{"compound": "Mo3 O12 Pr2", "space_group": "Pbcn", "system": "(102) face, from the bulk band edges", "method": "ML-HSE", "remark": "4f levels left out", "E_vac − E_VBM [eV]": 8.91}